# Values estimated by a neural network for real and hypothetical materials (not first-principles results)

With ML-r²SCAN+rVV10, we obtain for tetragonal Cs8Ca4YbMg3Bi8 (P-421m) a cohesive energy of 2.53 eV/atom.

With ML-DFT-r2SCAN, we obtain for tetragonal Y4Mg3Ir (P4/mmm) an elastic constant (C13) of 46 GPa.

With ML-DFT-r2SCAN, we obtain for rhombohedral SrSc3Al8 (R3m) a rms Fermi velocity of 3.84 ×10⁵ m/s.

With ML-DFT-r2SCAN, we obtain for cubic Co2TiSn (Fm-3m) a mean interband ε2 from 800 to 2500 nm of 7.3.

With ML-DFT-r2SCAN, we obtain for hexagonal Sr2Cu3Al6 (P-62m) an interband ε2 (2 eV) of 15.5.

Calculations on hexagonal La3B2N3 (P63/mmc) with ML-DFT-r2SCAN yield a reflectance (450 nm) of 25.6 %.

Calculations on hexagonal Ba2(NO3)(OH)3 (P-62m) with ML-DFT-r2SCAN yield a largest longitudinal d of 6.0 pC/N.

With ML-DFT-r2SCAN, we obtain for monoclinic MgGa4Al (C2) a reflectance (450 nm) of 85.9 %.

Calculations on orthorhombic Rb2LaHfAl3Te9 (Cmcm) with ML-r²SCAN+rVV10 yield a hole density of states mass of 1.10 m_e.

Calculations on orthorhombic SrCo4P8Pd2O28 (Imm2) with ML-r²SCAN+U yield a magnon bandwidth of 9.8 meV.

With ML-DFT-r2SCAN, we obtain for K3NaW2O8 (P2/c) a reflectance below the gap of 0.0577.

With ML-r²SCAN with spin–orbit coupling, we obtain for monoclinic LiPb2IO6 (P21/c) a valence spin splitting of 0.00 meV.

With ML-r²SCAN+rVV10 and r²SCAN, we obtain for orthorhombic RbLaSiS4 (P212121) a largest longitudinal g of 13 mV m/N.

Calculations on La24Cu8Sn7Ge (C2/m) with ML-DFT-r2SCAN yield a states at Fermi level of 0.79 per eV per atom.

Calculations on tetragonal KSb4F13 (I-4) with ML-DFT-r2SCAN yield a vibrational free energy (1000 K) of -353 meV/atom.

With ML-DFT-r2SCAN, we obtain for cubic Gd3AlC (Pm-3m) a wavelength (dip in reflectance) of 522 nm.